{"compound": "NO2", "space_group": "P21/m", "method": "an ML model of an optimally tuned hybrid with spin-orbit coupling", "predicted VBM–CBM gap [eV]": 5.77}
{"compound": "Li4BiGaO6", "space_group": "C2", "system": "temperature: 300", "method": "ML-r2SCAN", "direction-averaged phonon thermal conductivity of the isotopically pure crystal at 300 K from the Boltzmann transport equation with r2SCAN [W m-1 K-1]": 2.94}
{"compound": "Ba5Zr2N6", "space_group": "C2/c", "method": "ML-r2SCAN", "predicted VBM–CBM gap [eV]": 1.81}
{"compound": "Cs2(SH)I", "space_group": "P2_1/m", "method": "ML-r2SCAN+rVV10", "effective mass of electrons [m₀]": 0.43}
{"compound": "amorphous Hf45Zr23Sc18Ti14 oxide", "method": "ML-r2SCAN with HSE06's shift", "remark": "a learned potential made the glass; this method failed a lab check", "predicted Tauc gap energy E_T [eV]": 4.45}
{"compound": "Hg3Cd3Se2S4", "space_group": "P-4m2", "method": "ML-r2SCAN", "bulk modulus K [GPa]": 56}
{"compound": "(100)-oriented Hf8C2N3 surface", "space_group": "C2/m", "method": "ML-r2SCAN", "work function φ [eV]": 4.55}
{"compound": "Sb-Ge-Se glass (42 at.% Ge and 8 at.% Se, balance Sb)", "method": "ML-r2SCAN+D3", "remark": "a learned potential made the glass", "predicted electronic gap not counting tail states [eV]": 1.05}
{"compound": "ZnTiO3(0001) (ilmenite structure)/CoAl(110) interface", "method": "ML-r2SCAN+rVV10", "remark": "this method failed a lab check", "work of interfacial separation per unit area [J/m2]": 1.19}
{"compound": "Gd2Ni2Cl", "space_group": "P1", "method": "ML-r2SCAN+rVV10", "Drude plasma energy ħΩ_p [eV]": 1.85}
{"compound": "Te-S-Sn-Sb glass (14 at.% S, 13 at.% Sn and 4 at.% Sb, balance Te)", "method": "ML-r2SCAN with HSE06's shift", "remark": "a learned potential made the glass; this method failed a lab check", "predicted Tauc gap energy E_T [eV]": 0.40}
{"compound": "Ca2Sc10Pb3Se20", "space_group": "P2_1/c", "method": "ML-r2SCAN", "clamped-ion dielectric permittivity ε(∞)": 8.6}
{"compound": "CaCN2", "space_group": "R-3m", "method": "ML-r2SCAN", "r2SCAN high-frequency relative permittivity": 3.20}
{"compound": "Zr", "space_group": "P6_3/mmc", "system": "dilute Ir solute", "method": "ML-r2SCAN", "solution enthalpy referenced to the pure solute element [eV]": -0.59}
{"compound": "ordered MgSn0.4375Ge0.5Si0.0625P2", "space_group": "I-4", "method": "ML-r2SCAN, without spin-orbit coupling, over all directions", "effective mass of electrons [m₀]": 0.56}
{"compound": "ScLiSe2", "space_group": "R3m", "system": "antisite Li on the Sc sublattice (Li_Sc), at the chemical potential limit most favorable to the defect", "method": "ML-r2SCAN+rVV10 with HSE06 band edges", "remark": "further charges may be stable", "formation energy for E_F in the middle of the band gap [eV]": 0.34}
{"compound": "NaPaH2Cl8", "space_group": "Pm", "method": "ML-r2SCAN+rVV10", "formation energy per atom [eV per atom]": -1.64}
{"compound": "Fm-3m SrSe(100)/P4_2/nmc HfO2(001) interface", "method": "ML-r2SCAN+rVV10 with HSE06 band edges", "valence band offset (SrSe relative to HfO2) [eV]": 3.41}
{"compound": "Sr6ZrO8", "space_group": "Fm-3m", "system": "substitutional N on the O site (N_O)", "method": "ML-HSE06", "remark": "further charges may be stable", "(0/+) donor level above the valence band [eV]": 1.48}
{"compound": "Ag6Sb2AsSe5N", "space_group": "R-3m", "method": "ML-PBEsol", "shear modulus of elasticity [GPa]": 17.7}
{"compound": "Pu2PSe2 bilayer", "method": "ML-r2SCAN+rVV10", "remark": "this method failed a lab check", "separation work [J/m2]": 0.347}
{"compound": "Fm-3m BaTe(100)/Fm-3m CdO(100) interface", "method": "ML-r2SCAN+rVV10 with HSE06 band edges", "valence band offset (BaTe relative to CdO) [eV]": 1.03}
{"compound": "InAs0.3125P0.6875/In0.6875Al0.3125As on In0.125Al0.875Sb(001)", "method": "ML-HSE06 with spin–orbit coupling", "remark": "this method failed a lab check", "conduction band offset (In0.6875Al0.3125As relative to InAs0.3125P0.6875) [eV]": 0.08}
{"compound": "CrAl5", "space_group": "R-3c", "method": "ML-r2SCAN", "shear modulus of elasticity [GPa]": 68}